| Formula | Space group | Theory | Remark | Result |
|---|---|---|---|---|
| RbFeAlH6 | F-43m | ML-DFT (r2SCAN) | - | cohesive energy 2.8 eV/atom |
| Sr2ZrSnGe2O10 | C2/c | ML-DFT (r2SCAN) | - | hole mass (along c) 1.5 m_e |
| TiLi4Pt | Cmmm | ML-DFT (r2SCAN) | - | elastic constant (C13) 27 GPa |
| Ge2SnS6 | Ibam | ML-DFT (r2SCAN) | - | r2SCAN gap without the coupling 2.0 eV |
| BaLaS2F | P4/nmm | ML-DFT (r2SCAN) | - | cohesive energy 5.5 eV/atom |
| BaGe4O9 | P321 | ML-DFT (r2SCAN) | - | mean longitudinal polar phonon 51 meV |
| Ca4TiSn3O12 | R3c | ML-DFT (r2SCAN) | - | mean sound speed 4.6 km/s |
| film of CrP2 on β-Ga2O3(-201) | - | ML-r²SCAN with HSE06 band edges | this method failed a lab check | hole barrier 3.8 eV |
| Ba4BiSb7 | R-3m | ML-r²SCAN+rVV10 | - | resistivity times mean free path along worst axis 213 ×10⁻¹⁶ Ω m² |
| MgNiZn6 | C2/m | ML-DFT (r2SCAN) | - | reflectance (650 nm) 68 % |
| Ca2AuAl3 | Cm | ML-DFT (r2SCAN) | - | resistivity times mean free path along worst axis 27 ×10⁻¹⁶ Ω m² |
| LaTa2Zn6Fe6Ni12 | R3 | ML-DFT (r2SCAN) | - | volume 13 Å³ per atom |